Formula; Symmetry; Method; Electronic permittivity
ZnAlAsS; R3m; ML-DFT-HSE06; 6.60
AlGa3As2P2; Cmc2_1; ML-DFT-r2SCAN; 9.7